Machine-learning estimates, not calculations

Crystal, Method, Remark, Work of separation W_sep [J/m²]
I4/mmm VNi3(112) on R-3 MgTiO3(0001), surrogate r2SCAN+rVV10, this method failed a lab check: work of separation, 1.26
cubic Co2FeSi(110) on top of cubic Ag2O(110), surrogate r2SCAN+rVV10, this method failed a lab check: work of separation, 2.06
P42/mnm TiO2(110) on P63/mmc LiNbO2(0001), surrogate r2SCAN+rVV10, -, 1.12
I4/mmm Y2BiO2(001) on P4mm BaTiO3(100), surrogate r2SCAN+rVV10, this method failed a lab check: work of separation, 2.79
orthorhombic RuB2(001) on top of cubic Li3Sb(100), surrogate r2SCAN+rVV10, this method failed a lab check: work of separation, 2.36
cubic HoRh(110) on top of cubic Mo3Al2C(110), surrogate r2SCAN+rVV10, -, 3.42
orthorhombic TaB(001) on top of tetragonal SrNb4O6(001), surrogate r2SCAN+rVV10, -, 2.45
cubic LaMg2(100) on top of hexagonal MoP(10-10), surrogate r2SCAN+rVV10, -, 2.94
cubic Rh(100) on top of tetragonal Ba2HfS4(101), surrogate r2SCAN+rVV10, this method failed a lab check: work of separation, 2.34
film of Zr(0001) on TiSi-terminated Ti5Si3(0001), surrogate r2SCAN+rVV10, "this method has passed no lab check, and failed one on pairs that react", 3.6
Fd-3m PrMg2(111) on Pm-3m NdZn(100), surrogate r2SCAN+rVV10, -, 2.12
tetragonal In(110) on top of cubic V3Si(100), surrogate r2SCAN+rVV10, -, 2.45